Estimates for ideal, clean interfaces

Compound & Theory & Remark & Work of separation [J/m²] \\
\hline
P63/mmc Re(0001) on P6/mmm LaGa2(10-11) & ML-estimated r2SCAN+rVV10 & - & 3.08 \\
CdCl2(0001)/Li2S(111) & ML-estimated r2SCAN+rVV10 & - & 0.31 \\
TiB(210)/Cs2HgO2(001) & ML-estimated r2SCAN+rVV10 & this method failed a lab check: work of separation & 1.25 \\
Pt(100)/LaInO3(001) & ML-estimated r2SCAN+rVV10 & this method failed a lab check: work of separation & 2 \\
FeRh(110)/TaO2(110) & ML-estimated r2SCAN+rVV10 & - & 1.82 \\
NbPd3(101)/InBi(001) & ML-estimated r2SCAN+rVV10 & - & 2.54 \\
SrNbO3(010)/HfTe3(001) & ML-estimated r2SCAN+rVV10 & - & 1.47 \\
Cs2HgO2(001)/Cu2CdSnTe4(101) & ML-estimated r2SCAN+rVV10 & - & 0.28 \\
Fm-3m Co2FeAl(110) on Pm-3m FeNi3(110) & ML-estimated r2SCAN+rVV10 & - & 4.2 \\
Zr5Te4(110)/HfTe3(001) & ML-estimated r2SCAN+rVV10 & - & 0.82 \\
Y3Ge5(011)/MoN(10-10) & ML-estimated r2SCAN+rVV10 & - & 2.63 \\
Sr(001)/Co2Si-type Ni2Si(210) & ML-estimated r2SCAN+rVV10 & this method has passed no lab check, and failed one on pairs that react & 1.87 \\
Cd(0001)/Sr-terminated orthorhombic perovskite-type SrZrO3(101) & ML-estimated r2SCAN+rVV10 & this method failed a lab check: a work of adhesion's change between two substrates & 0.67 \\
InTe(110)/NaBr(100) & ML-estimated r2SCAN+rVV10 & this method failed a lab check: work of separation & 0.3 \\
YbSi2(11-20)/Tc(10-10) & ML-estimated r2SCAN+rVV10 & - & 3.57 \\
Pd(111)/RbLaO2(0001) & ML-estimated r2SCAN+rVV10 & this method failed a lab check: work of separation & 0.58 \\
AgMg(110) on BaO-ended BaSnO3(001) (cubic perovskite structure) & ML-estimated r2SCAN+rVV10 & this method failed a lab check: a work of adhesion's change between two substrates & 0.74 \\
AlInAs2(112) [zincblende (110)]/CdGeAs2(110) & ML-estimated r2SCAN+rVV10 & - & 1.49 \\
IrSi(011)/TiSi2(001) [Cmcm] & ML-estimated r2SCAN+rVV10 & - & 2.68 \\
Pd5B2(201)/tetragonal MoO2(100) & ML-estimated r2SCAN+rVV10 & - & 1.39 \\
BiCuS2(100)/RbYS2(0001) & ML-estimated r2SCAN+rVV10 & - & 0.41 \\
C2/m NbSb2(10-1) on R3m KBrO3(11-20) & ML-estimated r2SCAN+rVV10 & this method failed a lab check: work of separation & 0.51 \\
YRh2(110)/Ca2Nb2O7(110) & ML-estimated r2SCAN+rVV10 & this method failed a lab check: work of separation & 1.34 \\
SrSn2As2(0001)/BaMg2Bi2(0001) & ML-estimated r2SCAN+rVV10 & this method failed a lab check: work of separation & 0.45 \\
Ni3Sn4(100)/AgTaF6(001) & ML-estimated r2SCAN+rVV10 & this method failed a lab check: work of separation & 1.25 \\
B13C2(0001)/Pd7Se2(100) & ML-estimated r2SCAN+rVV10 & - & 3.64 \\
Fe(110)/Ga2O3(0001) (corundum type) & ML-estimated r2SCAN+rVV10 & this method failed a lab check: a work of adhesion's change between two substrates & 1.88 \\
NiSb2(110)/hexagonal MoS2(0001) & ML-estimated r2SCAN+rVV10 & this method failed a lab check: work of separation & 0.49 \\
Ir3Si(110)/Ba3GeO(010) & ML-estimated r2SCAN+rVV10 & this method failed a lab check: work of separation & 2.15 \\
CoSi(110)/MgSiAs2(100) & ML-estimated r2SCAN+rVV10 & this method failed a lab check: work of separation & 1.62 \\
Ni3Ge(111)/CrB(010) & ML-estimated r2SCAN+rVV10 & - & 4.36 \\
Pnma IrSi(101) on P42/ncm AuI(001) & ML-estimated r2SCAN+rVV10 & this method failed a lab check: work of separation & 0.4 \\